Estimates, from a fitted model

For each compound: ML-estimated volume per atom [Å³]; ML-estimated ΔH_f [eV per atom]
AsRhTm: 18.03 -1.18
Gd₇H₃Sm₂: 25.3 -0.36
Hf-Pd-Pb compound Hf₂PdPb: 19.93 -0.54
B₂NaO₆Ta: 11.18 -2.75
sodium chromium sulfide (NaCr₅S₈): 17.67 -0.96
K₂Sc₀.₉₅Cr₀.₀₅Si₂O₆F: 13.99 -3.20
tantalum platinum oxide (Ta₅Pt₃O): 15.39 -0.84
B₃LaO₉Sr₃: 13.46 -3.24
europium cobalt oxide (Eu₃Co₅O₁₂): 11.31 -2.16
As0.68RhBi0.32: 16.71 -0.44
LaTaPO: 17.94 -2.18
strontium iridium rhodium oxide (Sr₂Ir₀.₈Rh₀.₂O₄): 13.83 -2.27
Sb₀.₉₆Pb₀.₀₄Pd: 20.1 -0.49
MgTl2P6CoO12: 14.43 -2.02
CaVAsO6: 11.85 -2.34
NaCa2Si4O10F [P21/c]: 12.68 -3.28
Br₉C₂Sc₅: 25.1 -1.74
As₂BiLi₃Mo₂O₁₄: 13.02 -1.87
Re₂H₄C₁₀O₃: 13.38 -0.18
lithium magnesium palladium oxide (LiMgPdO): 11.42 -1.61
BaC₈Cs₂N₈Pt₂: 21.3 -0.20
C₂FK₂LuO₆: 14.11 -2.49
Ag₂CClFO₄S: 15.46 -1.01
Cs3Mn4P2O8F9: 15.71 -2.69